monoclinic ordered AlAs0.8P0.2 (C2, no. 5) / ML-HSE06 + spin-orbit coupling / hole eff. mass 0.60 mₑ
tetragonal Na2HgSe2 (I4/mmm, no. 139) / ML-DFT (r2SCAN) / hole eff. mass 1.17 mₑ